formula; symmetry; case; theory; result
Zn2Co2GeTe4S2; I-42m; -; ML-DFT (r2SCAN); mean lattice thermal conductivity with one isotope of each element at 300 K by the Boltzmann equation in r2SCAN 7.5 W/(m K)
KSrVO4; P-1; temperature: 300; ML-DFT (r2SCAN); mean lattice thermal conductivity with one isotope of each element at 300 K by the Boltzmann equation in r2SCAN 1.19 W/(m K)
Mo₂S₄Se₂W; R3m; at 300 K; ML-r²SCAN+rVV10; isotopically pure lattice thermal conductivity 80 W/(m K)
CsGeSbTe₃; P-31m; at 300 K; ML-r²SCAN+rVV10; isotopically pure lattice thermal conductivity 0.69 W/(m K)
Cl₃Fe; R-3; at 300 K; ML-r²SCAN+U+rVV10; isotopically pure lattice thermal conductivity 3.3 W/(m K)
F₄KNaO₄Sb₂; P2/c; -; ML-DFT (r2SCAN); mean lattice thermal conductivity with one isotope of each element at 300 K by the Boltzmann equation in r2SCAN 1.41 W/(m K)
CaTe; Fm-3m; at 300 K; ML-r²SCAN+rVV10; isotopically pure lattice thermal conductivity 12.9 W/(m K)
LaLiO₁₂V₄; C2/c; at 300 K; ML-DFT (r2SCAN); isotopically pure lattice thermal conductivity 1.60 W/(m K)
CaP₂Zn₂; P-3m1; temperature: 300; ML-DFT (r2SCAN); mean lattice thermal conductivity with one isotope of each element at 300 K by the Boltzmann equation in r2SCAN 7.2 W/(m K)
K₆NP₃Tl₂; Pmna; -; ML-DFT (r2SCAN); mean lattice thermal conductivity with one isotope of each element at 300 K by the Boltzmann equation in r2SCAN 0.63 W/(m K)
BaC2O2S2; R-3c; at 300 K; ML-DFT (r2SCAN); isotopically pure lattice thermal conductivity 1.11 W/(m K)
Ca3Ge2O7; R-3; -; ML-DFT (r2SCAN); mean lattice thermal conductivity with one isotope of each element at 300 K by the Boltzmann equation in r2SCAN 3.8 W/(m K)